Surrogate-model predictions

{"formula": "I4/mmm MoSi2(110)/Pm-3n Nb3Sn(111) stack", "xc": "ML-predicted r²SCAN+rVV10", "work of separation [J/m²]": 4.13}
{"formula": "P42/mnm MgH2(110)/I4/mmm PbF4(001) stack", "xc": "ML-predicted r²SCAN+rVV10", "work of separation [J/m²]": 3.66}
{"formula": "P21/c Pt5Se4(001)/F-43m CdTe(110) stack", "xc": "ML-predicted r²SCAN+rVV10", "remark": "this method failed a lab check: work of separation", "work of separation [J/m²]": 0.77}
{"formula": "P6/mmm VB2(10-11)/P63/mmc Zr(10-11) stack", "xc": "ML-predicted r²SCAN+rVV10", "work of separation [J/m²]": 4.15}
{"formula": "calcite-structured MgCO3(10−14)/Pt(111) interface", "xc": "ML-predicted r²SCAN+rVV10", "remark": "this method failed a lab check: a work of adhesion's change between two substrates", "work of separation [J/m²]": 0.57}
{"formula": "Fd-3m YPt2(100)/Fm-3m Pb(100) stack", "xc": "ML-predicted r²SCAN+rVV10", "work of separation [J/m²]": 1.86}
{"formula": "I41md NbP(001)/Fm-3m NaF(100) stack", "xc": "ML-predicted r²SCAN+rVV10", "remark": "this method failed a lab check: work of separation", "work of separation [J/m²]": 1.2}
{"formula": "F-43m ZnS(110)/Pnma GdGaO3(001) stack", "xc": "ML-predicted r²SCAN+rVV10", "work of separation [J/m²]": 1.41}
{"formula": "R-3m MoB2(10-11)/Fm-3m AcH2(111) stack", "xc": "ML-predicted r²SCAN+rVV10", "work of separation [J/m²]": 2.31}
{"formula": "CoAl(110) on YF3(001) (β-YF3 structure)", "xc": "ML-predicted r²SCAN+rVV10", "remark": "this method failed a lab check: a work of adhesion's change between two substrates", "work of separation [J/m²]": 0.67}
{"formula": "P6/mmm TiB2(10-12)/P212121 As2O5(100) stack", "xc": "ML-predicted r²SCAN+rVV10", "remark": "this method failed a lab check: work of separation", "work of separation [J/m²]": 5.33}
{"formula": "Fm-3m YSb(100) on P63/mmc K3Bi(0001)", "xc": "ML-predicted r²SCAN+rVV10", "remark": "this method failed a lab check: work of separation", "work of separation [J/m²]": 0.34}
{"formula": "P4/nmm CuMnAs(100)/Cmcm ScGe(010) stack", "xc": "ML-predicted r²SCAN+rVV10", "work of separation [J/m²]": 1.93}
{"formula": "F-43m DyNiSb(100) on P42/mnm MgF2(100)", "xc": "ML-predicted r²SCAN+rVV10", "work of separation [J/m²]": 0.73}
{"formula": "P6/mmm ZrB2(10-11)/Fm-3m LaS(100) stack", "xc": "ML-predicted r²SCAN+rVV10", "work of separation [J/m²]": 1.67}
{"formula": "I4/mmm TiGa3(001) on Pm-3m LuPd(110)", "xc": "ML-predicted r²SCAN+rVV10", "work of separation [J/m²]": 2.45}
{"formula": "P4/mbm Mo3B2(100)/P42/mnm MgF2(100) stack", "xc": "ML-predicted r²SCAN+rVV10", "remark": "this method failed a lab check: work of separation", "work of separation [J/m²]": 0.64}
{"formula": "Im-3m K(111)/P4/mmm NbIr(101) stack", "xc": "ML-predicted r²SCAN+rVV10", "work of separation [J/m²]": 1.11}
{"formula": "P63/mmc Ti3Al(10-10)/Pnnm FeSe2(001) stack", "xc": "ML-predicted r²SCAN+rVV10", "remark": "this method failed a lab check: work of separation", "work of separation [J/m²]": 3.88}
{"formula": "P63/mcm Hf5Si3(0001)/P63mc CdBr2(0001) [4H polytype] stack", "xc": "ML-predicted r²SCAN+rVV10", "remark": "this method failed a lab check: work of separation", "work of separation [J/m²]": 1.18}
{"formula": "P21/m Ir4Si5(001)/I4/m Zr5Te4(100) stack", "xc": "ML-predicted r²SCAN+rVV10", "work of separation [J/m²]": 1.36}
{"formula": "Pm-3m YAg(100)/Cmc21 Rb2S3(010) stack", "xc": "ML-predicted r²SCAN+rVV10", "remark": "this method failed a lab check: work of separation", "work of separation [J/m²]": 3.26}
{"formula": "Fm-3m Pt(110)/P6/mmm SrAg5(0001) stack", "xc": "ML-predicted r²SCAN+rVV10", "work of separation [J/m²]": 3.39}
{"formula": "Fm-3m Th(111)/Fm-3m ThN(100) stack", "xc": "ML-predicted r²SCAN+rVV10", "work of separation [J/m²]": 2.13}